Every entry in this file is a machine-learned estimate of what the listed functional would return, not a calculated or measured result. Some random noise has been added.

For germanium with the Ni_i defect sitting right next to substitutional Al (remark: all defects neutral), ML-estimated HSE06 gives the pair binding energy as about 1.0 eV.
Within the ML-estimated HSE06 approximation, the pair stabilization energy (energy saved by combining two neutral defects into a neutral complex) for the O_i defect with Na on the Si sublattice as its nearest neighbour in Si takes the value about 1.30 eV.
The value we adopt for the ML-estimated r2SCAN+rVV10 relaxed adhesion energy (work per area to split the interface, minimized over which surface keeps the impurity) of Au(001) on ZnF2(110) (rutile structure) with Cl at a coverage of 0.58 ML between them (remark: this method failed a lab check: a work of adhesion's change between two substrates) is 0.4 J/m².
With the ML-estimated r2SCAN functional, the best-site segregation energy (interface minus semiconductor interior) for interstitial W located at the Si(110)/Be (hcp) boundary (remark: an idealized interface) works out to -2.3 eV.
Property: stepwise interstitial binding energy; system: Ge (Fd-3m) containing interstitial N attached to the dopant-decorated vacancy SnV (remark: all defects neutral); ML-estimated HSE06 value: 2.86 eV.
Entry for As on the Si sublattice next to the Cd-on-Ge substitution in SiGe (F-43m): ML-estimated HSE06 neutral complex binding energy = about 1.9 eV.
If ML-estimated HSE06 is used for a defect pair in CaF2 (Fm-3m) with Pd occupying one Ca site next to an extra Ag atom between lattice sites, the resulting neutral complex binding energy is about 2.3 eV.
Result for the P_Si substitutional defect at the Si(111) face beneath a layer of Nb3In (remark: an idealized interface), ML-estimated r2SCAN level, bulk-to-interface transfer energy (dopant energy at the best interface site minus that in the semiconductor): -1.0 eV.
According to ML-estimated HSE06, the neutral-pair binding energy (positive when the pair is more stable than its separate neutral parts) for Si with Li at an interstitial site sitting right next to the Li-on-Si substitution equals 2.1 eV.
With ML-estimated r2SCAN+rVV10, the work of separation after relaxation for the W(110)/TaN-ended tungsten carbide-type TaN(10-11) boundary decorated with N impurities at 3.3e14 cm⁻² (remark: this method has passed no lab check, and failed one on pairs that react) is 3.5 J/m².
Using ML-estimated r2SCAN+rVV10, we find that the relaxed work of separation (impurity left on the energetically preferred surface) for the Rh(001)/X1 oxyorthosilicate-type La2SiO5(-101) boundary decorated with 2.1 atoms of S per square nanometre (remark: this method failed a lab check: a work of adhesion's change between two substrates) is 1.1 J/m².
As for the vacancy-centred Te2V cluster in silicon after capturing a single Mo interstitial, the sequential binding energy (energy with which the preformed neutral cluster holds one further neutral interstitial) with ML-estimated HSE06 comes out at 2.2 eV.
With the ML-estimated HSE06 functional, the interstitial detachment energy (cost of moving the added interstitial far from the cluster, all species neutral) for an interstitial B atom added to a vacant site bordered by three As in substitutional positions in germanium works out to 3.41 eV.
